tetragonal CeIrZn4Si2 (P4/mmm) / ML-r²SCAN / bulk modulus B0: 116 GPa
Na2GaH5 (I41/amd) / ML-DD-RSH-CAM with spin-orbit coupling / estimated Eg: 6.21 eV
rhombohedral CaSn(SO4)3 (R3c) / ML-r²SCAN (remark: without LO-TO splitting) / highest optical phonon frequency at Γ: 1349 cm^-1
Pt7Cu contact on AlN (10-10) / ML-r²SCAN / interfacial energy σ: 1.98 J/m2
graphite/1L-GeSe contact / ML-r²SCAN+rVV10 with HSE06 band edges (remark: this method failed a lab check) / Schottky barrier height for electrons: 1.40 eV
Sc2AsO5 (P1) / ML-HSE06 / ε∞: 3.66
tetragonal GdSbO4 (I41/amd), Gd vacancy (V_Gd) diffusion, ion charge: 3, path: the easiest / ML-HSE06 on a learned potential's paths / Em: 2.59 eV
PbTiO3/KSb0.25Ta0.75O3 heterojunction grown on SrTiO3(001) / an ML model of a dielectric-dependent hybrid + SOC (remark: this method failed a lab check) / conduction band offset (KTa0.75Sb0.25O3 relative to PbTiO3): 0.37 eV
Tl3Au gate electrode on a-HfO2 / ML-r²SCAN (remark: a learned potential made the glass; this method failed a lab check) / effective metal work function: 3.87 eV
cubic Cs9AsTe3 (Pm-3m), temperature: 300 / ML-r²SCAN+rVV10 / Tr(κL)/3 of the isotopically pure material at 300 K (BTE, r2SCAN functional): 0.37 W/(m·K)
orthorhombic MgIn2Ga (Cmce) / ML-r²SCAN / formation energy from the elements: -0.03 eV per atom
amorphous Hf83Nb17 oxide / ML-r²SCAN+rVV10 (remark: a learned potential made the glass) / elastic modulus (E): 139 GPa
monoclinic C7H11Cl4N2Sb (C2/c) / ML-r²SCAN+rVV10 / hole effective mass: 4.8 m_e
NaHoSe2 (R-3m), Se vacancy, in the growth that favours it most / ML-r²SCAN with HSE06 band edges (remark: further charges may be stable) / ΔHf (EF = E_VBM + Eg/2): 0.06 eV
monoclinic SnIrI5 (100) (P21) / ML-r²SCAN / ionization potential: 6.12 eV
tetragonal Hf4Mg7Zn2In (113) (P4/mmm) / ML-r²SCAN / WF: 3.92 eV